Crystal	Symmetry	Method	Hole eff. mass [m0]
AgSbCl4	P2/c	ML-r2SCAN+rVV10	2.19
C8H7ClFTeO	Cc	ML-r2SCAN+rVV10	5.3
C2H11N2O4P	#14	ML-r2SCAN	14.4
SrAlSnH	#156	ML-r2SCAN	0.311
CsK6In2AgSb10	C2	ML-r2SCAN+rVV10	1.40
C8H5Cl2NO	#14	ML-r2SCAN+rVV10	6.4
K7MgNd2B15O30	#155	ML-r2SCAN	4.6
Sr2Zn2As3	#12	ML-r2SCAN+rVV10	0.38
InGaBr3	#14	ML-r2SCAN+rVV10	1.97
CrHfTiO6	P42nm	ML-r2SCAN+U	2.41
In8TeSe7O24F8	P-1	ML-r2SCAN	10.2
HSbOF2	Pbca	ML-r2SCAN+rVV10	2.26
Rb2Au2As2Te6	#12	ML-r2SCAN+rVV10	0.62
La5Pa2TlGa2Ir2O18	#3	ML-r2SCAN	4.8
KYZnSe3	#63	ML-r2SCAN+rVV10	0.69
Zn2SnP4	#62	ML-r2SCAN	0.50
Cs2KTlH6	P21	ML-r2SCAN+rVV10	1.13
Cs2PuCl4F2	#12	ML-r2SCAN+rVV10	6.1
CeRhS3	#62	ML-r2SCAN	5.3
Rb4I2BrCl	I-42m	ML-r2SCAN+rVV10	3.4
ordered Sr0.5Ca0.5Se0.25S0.75	#5	ML-r2SCAN+rVV10	0.87
Na3TlF6	#14	ML-r2SCAN	12.5
K2LiCoH6	R-3m	ML-r2SCAN+rVV10	44
C14H12Br4	#2	ML-r2SCAN+rVV10	4.3